| Crystal | Symmetry | Case | Functional | Remark | Result |
|---|---|---|---|---|---|
| Zn5Al2Te8 | P63/m | - | ML-r²SCAN+rVV10 | - | direction-averaged phonon thermal conductivity of the isotopically pure crystal at 300 K from the Boltzmann transport equation with r2SCAN 4 W m-1 K-1 |
| PbS | Fm-3m | H_i defect | an ML model of the study of a defect (r²SCAN+rVV10, against HSE06's band edges) | further charges may be stable | defect formation enthalpy at mid-gap EF under the growth conditions most favourable to the defect 1.6 eV |
| AlAs(100) [F-43m]/AlAs(110) [F-43m] stack, lattice match 2 | - | - | ML-r²SCAN+rVV10 with HSE06 band edges | - | valence-band offset (film minus the substrate) 0.0 eV |
| KCu7In8S16 | I-4 | K interstitial migration, ion charge: 1, path: the easiest | ML-r²SCAN+rVV10 on a learned potential's paths | - | migration energy 0.4 eV |
| BaAl2O4 | Pbcn | - | ML-r2SCAN | - | effective hole mass 3 m_e |
| ZnS (110) | Fm-3m | from the bulk band edges | ML-r2SCAN | - | ionization potential (IP) 5.8 eV |
| CaSc2Te4 | Imma | - | ML-HSE06 | - | predicted band gap Eg 0.9 eV |
| Rb3K2CuSb2 | R-3m | - | ML-r²SCAN+rVV10 | - | effective hole mass 2.4 m_e |
| LaYS4 | P21/c | - | ML-r²SCAN+rVV10 | - | E_f -2.1 eV per atom |
| B-terminated Mo2B(001) (CuAl2 structure)/Sn(100) interface | - | - | ML-r²SCAN+rVV10 | this method failed a lab check | reversible work per unit area to separate the interface into two free surfaces 1.9 J m⁻² |
| Ti5MoAl2 (122) | Amm2 | - | ML-r2SCAN | - | specific surface energy 2.1 J m⁻² |
| amorphous Ge28Sb16Se44Te12 | - | - | an ML model of a learned potential | - | mass per unit volume 4.9 g/cm^3 |
| amorphous Sb89Sc11 oxynitride with 36% N | - | - | ML-r2SCAN | a learned potential made the glass | E_form -1.3 eV per atom |
| In0.4375Al0.25Ga0.3125As0.375P0.625/Al0.3125Ga0.6875As0.375Sb0.625 on In0.4375Ga0.5625As(001) | - | - | ML-HSE06 with spin–orbit coupling | this method failed a lab check | conduction-band offset (second layer minus the first layer) 0.3 eV |
| CaTiO3(001) (orthorhombic perovskite structure)/Cu(001) interface | - | - | ML-r²SCAN+rVV10 with HSE06 band edges | - | n-type Schottky barrier 0.2 eV |
| TlAuS2 (130) | Cmcm | - | ML-r2SCAN | - | ionization potential (IP) 5.2 eV |
| WSi2 deposited on ZnO(0001) | - | - | ML-r²SCAN with HSE06 band edges | this method failed a lab check | n-type Schottky barrier -0.6 eV |
| Ti3MoSnSi4 | Cmc21 | (010) surface | ML-r2SCAN | - | specific surface energy 1.1 J m⁻² |
| CaIn6Sn (113) | P4/mmm | - | ML-r2SCAN | - | specific surface energy 0.4 J m⁻² |
| amorphous As27Ge30Se14Te29 | - | - | ML-r²SCAN+D3 | a learned potential made the glass | E_form 0.0 eV per atom |
| LuVO4 | I41/amd | Ir_Lu defect | ML-HSE06 | further charges may be stable | transition level ε(+/0) measured from the VBM 1.4 eV |
| Na3SbNb2O6 | P63/mmc | temperature: 300 | ML-r2SCAN | - | direction-averaged phonon thermal conductivity of the isotopically pure crystal at 300 K from the Boltzmann transport equation with r2SCAN 13 W m-1 K-1 |
| Cr3Ga deposited on ZnSe(001) | - | - | ML-r²SCAN with HSE06 band edges | this method failed a lab check | n-type Schottky barrier 1.2 eV |
| Y2CuHg | Fm-3m | - | ML-PBEsol | - | predicted band gap Eg 0.0 eV |